Q: What does ML-r²SCAN+U give for triclinic Ag7 Ca7 F27 Fr1 U1 (P-1, #2)?
A: The average volume per atom is 15.7 Å³/atom.

Task: estimate the ML-r²SCAN result for orthorhombic Ca1 Pt1 Y2 (Cmcm, #63).
Answer: predicted E_g^SOC 0.00 eV

Q: What does ML-r²SCAN+rVV10 give for MgNb2V4Zn2F36 (P63/mcm)?
A: The speed of sound (longitudinal) is 3.72 km s⁻¹.

Q: What does ML-r²SCAN give for hexagonal Ga2 Gd1 (P6/mmm, #191)?
A: The speed of sound (longitudinal) is 4.62 km s⁻¹.

Q: What does ML-r²SCAN give for triclinic Br10 Cs2 In1 Na4 Tl3 (P-1, #2)?
A: The r²SCAN energy gap without spin-orbit interaction is 2.88 eV.

Task: estimate the ML-r²SCAN result for tetragonal B2 Hf2 Mo1 Ru5 (P4/mbm, #127).
Answer: CIELAB lightness L* 80.7

Q: What does ML-r²SCAN + spin-orbit coupling give for C8At16Ba2O14 (P-1)?
A: The linear-in-k valence-band spin-splitting parameter is 0.0000 eV Å.

Q: What does ML-r²SCAN + spin-orbit coupling give for rhombohedral Br2 Gd2 Ge1 (R-3m, #166)?
A: The electronic band gap at the r2SCAN+SOC level is 0.33 eV.

Task: estimate the ML-r²SCAN+rVV10 result for triclinic C12H10N2Te7S2Zn2 (P-1, #2).
Answer: average volume per atom 16.9 Å³/atom

Q: What does ML-r²SCAN+rVV10 give for monoclinic C8H6N6PdMg (C2/c, #15)?
A: The predicted band-gap deformation potential dE_g/d ln V is 1.39 eV.

Task: estimate the ML-r²SCAN+rVV10 result for W3Se4S2 (P3m1).
Answer: energy spacing of the two uppermost valence bands 0.099 eV

Q: What does ML-r²SCAN+rVV10 give for the R3c BiFeO3 (11-20)/Pnma La2TiO5 (001) interface?
A: The smallest cross-interface atomic separation is 1.96 Å.

Q: What does ML-r²SCAN+rVV10 give for triclinic Cl6 H14 Mg3 N4 Si20 (P-1, #2)?
A: The predicted min. direct gap is 1.88 eV.

Q: What does ML-r²SCAN give for monoclinic Ba2 In1 Ir2 (C2/c, #15)?
A: The Fermi-level spin polarization is -7 %.

Task: estimate the ML-r²SCAN+rVV10 with HSE06 band edges result for the I-42d CuInSe2 (101)/I4_1/amd ZrSiO4 (100) interface.
Answer: CBM of CuInSe2 relative to ZrSiO4 -2.07 eV

Q: What does ML-r²SCAN give for rhombohedral C1 Ge3 Se1 Si3 Sn8 (R3m, #160)?
A: The dip reflectivity R_dip is 40.0 %.